# Output of a DFT surrogate for real and hypothetical materials

| Compound | Symmetry | Theory | Result |
|---|---|---|---|
| Ca2Be7ZnCd6O16 | I-4 | ML-HSE06 | ε∞ 3.67 |
| Sr2ScO3Cl | Pc | ML-r²SCANh | ε∞ 3.42 |
| KGdBr4 | P2/m | ML-r²SCAN+rVV10 and HSE06 | ε∞ 2.93 |
| Sr3CaSn4Se8 | P3m1 | ML-r2SCAN | ε∞ 10.1 |
| Sc4FeSi16C18 | I-4 | ML-r2SCAN | ε∞ 8.8 |
| Li3YScTl3S6 | Fddd | ML-HSE06 | ε∞ 6.43 |
| MgCu7O8 | P3m1 | ML-r2SCAN | ε∞ 6.85 |
| Sc2Ga3N5 | P6_3mc | ML-r2SCAN | ε∞ 6.53 |
| KGeB3 | R-3m | ML-r2SCAN | clamped-ion permittivity ε∞ computed with the r2SCAN functional 6.86 |
| MgAl2S2Se2 | C2 | ML-r2SCAN | clamped-ion permittivity ε∞ computed with the r2SCAN functional 4.59 |
| Cs6ZnS4 | P6_3mc | ML-r2SCAN | clamped-ion permittivity ε∞ computed with the r2SCAN functional 3.72 |
| manganese(II) fluoride | R-3m | ML-HSE06 | ε∞ 2.29 |